Estimated by a model fitted to DFT

| Formula | Case | Functional | Binding energy (positive if they attract) (Si_Hf(-2) + Na_i(+1) → Si_Hf–Na_i(-1)) [eV] |
|---|---|---|---|
| monoclinic HfO2 | silicon atom occupying a hafnium site paired with an extra, interstitial sodium atom | ML-predicted HSE06 | 1.35 |